Rough figures, taken from calculations and perturbed at random

compound & space group & system & theory & remark & binding energy (positive if they attract) (Fermi level at the conduction band's bottom) [eV] \\
\hline
monoclinic hafnium oxide & P2_1/c, monoclinic & substitutional In impurity at the Hf site next to interstitial Li & approximate hybrid DFT (HSE06) & some electrons of In_Hf–Li_i(-2) may be the host's own; some electrons of Li_i(-1) may be the host's own & 0.42 \\